Estimated by a model fitted to DFT

When a MnIr(110)/Mo3Ge(111) stack is calculated with estimated r²SCAN+rVV10, the W_sep is 4.4 J/m2.

When a monoclinic MoO2(10-1)/MgV2O6(001) stack is calculated with estimated r²SCAN+rVV10 (remark: this method failed a lab check: work of separation), the W_sep is 0.37 J/m2.

We ran estimated r²SCAN+rVV10 on I4/mmm NbPd3(001) on Pm-3m KMgH3(110) (remark: this method failed a lab check: work of separation) and found that its W_sep is 1.97 J/m2.

When a NbSi2(10-11)/SnS(100) stack is calculated with estimated r²SCAN+rVV10 (remark: this method failed a lab check: work of separation), the W_sep is 1.02 J/m2.

We ran estimated r²SCAN+rVV10 on an Ir2P(111)/SrY2O4(100) stack (remark: this method failed a lab check: work of separation) and found that its W_sep is 1.02 J/m2.

We ran estimated r²SCAN+rVV10 on P42/mnm V8N(100) on Pnma LaYO3(001) (remark: this method failed a lab check: work of separation) and found that its W_sep is 2.47 J/m2.

When a GdSb(100)/CaBr2(100) stack is calculated with estimated r²SCAN+rVV10 (remark: this method failed a lab check: work of separation), the W_sep is 0.63 J/m2.

We ran estimated r²SCAN+rVV10 on a ScSe(100)/BaWO4(112) stack (remark: this method failed a lab check: work of separation) and found that its W_sep is 0.82 J/m2.

We ran estimated r²SCAN+rVV10 on a CuBr(110)/GaP(100) stack and found that its W_sep is 0.63 J/m2.

We ran estimated r²SCAN+rVV10 on Pm-3m VTc(111) on I41/amd Mo2N(001) and found that its W_sep is 4.21 J/m2.

We ran estimated r²SCAN+rVV10 on a Li2O(111)/RbHoSe2(0001) stack and found that its W_sep is 0.19 J/m2.

We ran estimated r²SCAN+rVV10 on a Tc(10-11)/Mg(0001) stack and found that its W_sep is 2.93 J/m2.